Estimates for ideal, clean interfaces

Formula  Method  Remark  Work of separation [J/m²]
F-43m CdS(111)A on F-43m CuI(111)B  ML-estimated r²SCAN+rVV10  -  0.9
P63/mmc CuScO2(11-20)/I-4 Cu2ZnSnSe4(100) interface  ML-estimated r²SCAN+rVV10  -  0.65
I4/mmm Pt2Si(112)/F-43m SiGe(110) interface  ML-estimated r²SCAN+rVV10  this method failed a lab check: work of separation  2.89
P63/mmc Tc(0001)/I41/amd Sn(100) interface  ML-estimated r²SCAN+rVV10  -  2.86